Values estimated by a neural network for materials that may not exist

[ML-HSE06+SOC] Al0.6875Ga0.3125As0.5P0.5/AlxGa1−xAs (x = 0.5625) heterojunction (substrate: GaAs(001)) (remark: this method failed a lab check): hole barrier from the first layer into the second = -0.24 eV
[ML-HSE06+SOC] ZnSe1−xTex (x = 0.9375)/ZnTe heterojunction (substrate: GaSb(001)) (remark: this method failed a lab check): hole barrier from the first layer into the second = -0.01 eV
[ML-HSE06+SOC] AlSb/In0.125Al0.5625Ga0.3125As0.5Sb0.5 heterojunction (substrate: GaSb(110)) (remark: this method failed a lab check): hole barrier from the first layer into the second = 0.04 eV
[ML-HSE06+SOC] Ge/Si0.5625Ge0.4375 on ZnSe(001) (remark: this method failed a lab check): hole barrier from the first layer into the second = 0.40 eV
[ML-HSE06+SOC] CdSe/CdxMg1−xSe (x = 0.9375) heterojunction (substrate: GaSb(110)) (remark: this method failed a lab check): hole barrier from the first layer into the second = 0.06 eV
[ML-HSE06+SOC] In0.8125Al0.1875As0.8125P0.1875/Al0.3125Ga0.6875As0.4375Sb0.5625 heterojunction (substrate: InAs0.625P0.375(110)) (remark: this method failed a lab check): hole barrier from the first layer into the second = -0.48 eV
[ML-HSE06+SOC] AlxGa1−xSb (x = 0.125)/InAs1−xSbx (x = 0.125) heterojunction (substrate: InP(001)) (remark: this method failed a lab check): hole barrier from the first layer into the second = 0.47 eV
[ML-HSE06+SOC] GaAs1−xSbx (x = 0.3125)/InxAl1−xAs (x = 0.0625) heterojunction (substrate: InP(001)) (remark: this method failed a lab check): hole barrier from the first layer into the second = 0.73 eV